Estimates, from a fitted model

# ML-estimated melting point [kelvins]; ML-estimated heat of formation [eV/atom]; ML-estimated shear modulus μ [GPa]
Rb₂GeSb₂S₆ 841 -0.73 10.7
Ga₂B₅F₂₁ 480 -3.08 18.7
Cs₂Ga₂Ge₃O₁₀ (C2) 1345 -2.11 25.6
Bi₃Ga₅O₁₂ 1476 -1.83 54
K₂MgGe₅O₁₂ 1389 -2.16 41.1
VMnGe 1588 -0.33 76
promethium(III) sulfide 2032 -2.36 38.9
LiMgI₃ 716 -1.32 10.1
CdSiSb₂ 824 -0.03 24.8
AgInAs2Se6 790 -0.24 14.7
Ga₃Te₃Pd₂Se₄Cl₃₃ 417 -0.79 5.4
ErCo6Sn6 (Cmcm) 1381 -0.23 72
TbO₄ (P4/mbm) 1033 -1.96 32.8
iron monoantimonide (P6₃/mmc) 1322 -0.08 57
CeCuBr₅ 757 -1.49 9.4
Pr₅Tl₂ 1286 -0.37 19.1